Machine-learning estimates, not calculations

surrogate r2SCAN+rVV10 gives tetragonal AgInSe2(101) covered by tetragonal Pd4Se(110) (remark: this method failed a lab check: work of separation) a work per unit area to separate the interface into two free surfaces of 1.92 J/m^2.

surrogate r2SCAN+rVV10 gives tetragonal Mo2B(001) covered by cubic ZrRh3(100) a work per unit area to separate the interface into two free surfaces of 5.94 J/m^2.

surrogate r2SCAN+rVV10 predicts that α-W(110) covered by rhombohedral Bi(01-15) has a work per unit area to separate the interface into two free surfaces of 2.38 J/m^2.

surrogate r2SCAN+rVV10 predicts that C15 YRh2(111) covered by C15 LuIr2(111) has a work per unit area to separate the interface into two free surfaces of 5.06 J/m^2.

surrogate r2SCAN+rVV10 gives Pm-3m TbZn(100) on Fm-3m Al(100) a work per unit area to separate the interface into two free surfaces of 2.48 J/m^2.

surrogate r2SCAN+rVV10 predicts that chalcopyrite AgInTe2(110) covered by bcc Mo(110) (remark: this method failed a lab check: work of separation) has a work per unit area to separate the interface into two free surfaces of 2.09 J/m^2.

surrogate r2SCAN+rVV10 predicts that orthorhombic CaZrO3(100) covered by monoclinic LaTaO4(100) has a work per unit area to separate the interface into two free surfaces of 1.5 J/m^2.

surrogate r2SCAN+rVV10 gives SiO2(101) (P41212) covered by cubic AcH2(111) (remark: this method failed a lab check: work of separation) a work per unit area to separate the interface into two free surfaces of 2.52 J/m^2.

surrogate r2SCAN+rVV10 gives P-4m2 AlGaAs2(100) [zincblende (110)] on Pn-3m SiC2N4(110) a work per unit area to separate the interface into two free surfaces of 0.55 J/m^2.

surrogate r2SCAN+rVV10 gives orthorhombic Si2N2O(100) covered by orthorhombic SiS2(100) a work per unit area to separate the interface into two free surfaces of 1.07 J/m^2.

surrogate r2SCAN+rVV10 predicts that tetragonal Zr3GeO8(001) covered by A15 Nb3Au(100) (remark: this method failed a lab check: work of separation) has a work per unit area to separate the interface into two free surfaces of 2.27 J/m^2.

surrogate r2SCAN+rVV10 gives hexagonal Nd(0001) covered by hexagonal Sm(0001) a work per unit area to separate the interface into two free surfaces of 1.93 J/m^2.

surrogate r2SCAN+rVV10 predicts that ilmenite-type CaSnO3(10-14) covered by cubic TiIr3(100) (remark: this method failed a lab check: work of separation) has a work per unit area to separate the interface into two free surfaces of 2.66 J/m^2.

surrogate r2SCAN+rVV10 gives hexagonal Mg(0001) covered by monoclinic Pt3Si(10-1) a work per unit area to separate the interface into two free surfaces of 2.97 J/m^2.

surrogate r2SCAN+rVV10 predicts that cubic PbTe(110) covered by rhombohedral CuInO2(01-12) has a work per unit area to separate the interface into two free surfaces of 0.62 J/m^2.

surrogate r2SCAN+rVV10 gives C15 YRh2(100) covered by rock-salt ThP(100) a work per unit area to separate the interface into two free surfaces of 2.66 J/m^2.

surrogate r2SCAN+rVV10 predicts that orthorhombic AuSn4(001) covered by γ′-Cu3Al(100) has a work per unit area to separate the interface into two free surfaces of 1.62 J/m^2.

surrogate r2SCAN+rVV10 gives cubic LaSn3(100) covered by tetragonal SrNb4O6(001) a work per unit area to separate the interface into two free surfaces of 1.23 J/m^2.

surrogate r2SCAN+rVV10 predicts that hexagonal WN(10-10) covered by tetragonal Sn(110) has a work per unit area to separate the interface into two free surfaces of 0.87 J/m^2.

surrogate r2SCAN+rVV10 predicts that the Na(110)–VB(111) interface (remark: this method has passed no lab check, and failed one on pairs that react) has a reversible work per unit area to separate the interface into two free surfaces of 1.34 J/m^2.

surrogate r2SCAN+rVV10 gives L10 MnPt(110) covered by bcc Cr(110) a work per unit area to separate the interface into two free surfaces of 4.22 J/m^2.

surrogate r2SCAN+rVV10 gives orthorhombic Si2N2O(100) covered by hcp Os(0001) (remark: this method failed a lab check: work of separation) a work per unit area to separate the interface into two free surfaces of 2.65 J/m^2.

surrogate r2SCAN+rVV10 gives F-43m InP(110) on Pnma SrHfO3(010) a work per unit area to separate the interface into two free surfaces of 0.77 J/m^2.

surrogate r2SCAN+rVV10 predicts that tetragonal NbAs(103) covered by tetragonal Mn2Au(103) has a work per unit area to separate the interface into two free surfaces of 2.26 J/m^2.